formula; theory; remark; result
GaSb/GaAs0.3125Sb0.6875 interface on a (110) GaAs0.75Sb0.25 substrate; ML-HSE06+SOC; this method failed a lab check; conduction band offset ΔEc (positive if lower in GaSb) 0.05 eV
In0.0625Ga0.9375As/In0.625Al0.375P interface on a (001) In0.3125Ga0.6875Sb substrate; ML-HSE06+SOC; this method failed a lab check; conduction band offset ΔEc (positive if lower in In0.0625Ga0.9375As) 0.73 eV
GaAs0.3125Sb0.6875/Al0.375Ga0.625Sb interface on a (001) InP substrate; ML-HSE06+SOC; this method failed a lab check; conduction band offset ΔEc (positive if lower in GaAs0.3125Sb0.6875) 0.31 eV
In0.5Al0.125Ga0.375As0.125Sb0.875/In0.875Al0.125As0.125Sb0.875 interface on a (001) In0.5Al0.125Ga0.375As0.125Sb0.875 substrate; ML-HSE06+SOC; this method failed a lab check; conduction band offset ΔEc (positive if lower in In0.5Al0.125Ga0.375As0.125Sb0.875) 0.00 eV